Neural-network predictions for materials that may not exist (not simulated directly).

CuFeBr3Cl (P1)
functional: ML-r2SCAN+U and HSE06
total (electronic + ionic) dielectric constant: 5.97

orthorhombic AsGaO₃ (Pna2₁)
functional: ML-r²SCAN
total (electronic + ionic) dielectric constant: 10.5